Read every value below as a machine-learned estimate of what the stated method would give, not as a calculation or measurement. Some random noise has been added.

When the Ni(111)/BaF2(111) (fluorite structure) boundary decorated with 7.6 atoms of Zr per square nanometre (remark: this method failed a lab check: a work of adhesion's change between two substrates) is treated with ML-estimated r2SCAN+rVV10, the work of separation (relaxed, with the impurity staying on whichever surface gives the lower energy) is 1.28 J/m2.
The ML-estimated HSE06 result for the pair stabilization energy (energy saved by combining two neutral defects into a neutral complex) of the nearest-neighbour configuration of an interstitial Mo atom and Ru at an interstitial site in BeO is about 0.35 eV.
For the interface segregation energy of an interstitial Zn atom located at the Si(001)/amorphous Ta0.7La0.3O2.2 boundary (remark: an idealized interface; a learned potential made the glass), ML-estimated r2SCAN yields -1.3 eV.
What does ML-estimated r2SCAN give for the interfacial dopant segregation energy of C substituting for Si at the plane of contact between Yb and Si(111) (remark: an idealized interface)? about -0.6 eV.
The ML-estimated r2SCAN data give the interface segregation energy (referenced to the dopant inside the semiconductor, negative if the best interface site attracts it) for the Li interstitial in the interfacial region of IrGa (relaxed from COD 1523837)/SiGe(110) (remark: an idealized interface) as about -0.9 eV.
At the ML-estimated HSE06 level, the pair stabilization energy (energy saved by combining two neutral defects into a neutral complex) for a single Fe interstitial with Nb substituting for Ge as its nearest neighbour in germanium is 1.8 eV.
Going by ML-estimated HSE06, the binding energy (separated minus paired, all defects neutral) for the B interstitial as a nearest neighbour of the W interstitial in hafnon, HfSiO4 should be about 1.25 eV.
For substitutional Zr on the Si site in the first coordination shell of the N-on-O substitution in HfSiO4, ML-estimated HSE06 gives the pair binding energy (energy of the isolated neutral defects minus that of the neutral pair) as about -0.2 eV.
ML-estimated r2SCAN | Mg on a host lattice site in the interfacial region of Ni3Si (Cu3Au type)/Ge(111) (remark: an idealized interface) | segregation energy (best interface site versus semiconductor bulk, negative values favour pile-up) | about -1.0 eV
Estimated energy of segregation (dopant at the optimal interface site minus dopant in the semiconductor) for Ga at a site normally held by Ge at the junction of Hf5Si3 and Ge(111) (remark: an idealized interface) (ML-estimated r2SCAN): -0.83 eV.
For Tl(0001) deposited over S at an areal density of 10.9 nm^-2 on ζ-Fe2N-type Mo2C(110) (remark: not checked against measurements), ML-estimated r2SCAN gives the relaxed work of separation (impurity left on the energetically preferred surface) as 0.72 J/m².
We report the ML-estimated HSE06 pairwise binding energy for the 1NN complex of the N_Se substitutional defect with a single Cr adatom in monolayer MoSe2 (remark: all defects neutral) as 1.27 eV.
[ML-estimated r2SCAN] The dopant segregation energy (positive if the dopant prefers the semiconductor interior to every interface site) for a substitutional As atom located at the Si(111)/Yb3Ge5 boundary (remark: an idealized interface) is about -0.60 eV.
We report the ML-estimated HSE06 pair binding energy for an interstitial Al atom immediately neighbouring the Pd-on-Si substitution in SiGe, ordered as zinc blende (the real alloy is random) (remark: all defects neutral) as about 2.42 eV.
The pair binding energy (neutral charge states, negative if unbound) that ML-estimated HSE06 assigns to the nearest-neighbour configuration of one Ba atom in place of a host Si atom and an interstitial Mo atom in silicon is 2.3 eV.
The binding energy (energy released when two neutral defects form a neutral pair) obtained with ML-estimated HSE06 for the first-neighbour pair formed by the Re_Si substitutional defect and a single Mn atom replacing Ge in SiGe (F-43m) is about 1.6 eV.
